Compound  Theory  Valence offset (film less substrate) [eV]
AlN(10-10) [P63mc]/AgCuS(010) [Cmcm] heterojunction  ML-r2SCAN+rVV10 with HSE06 band edges  -2.02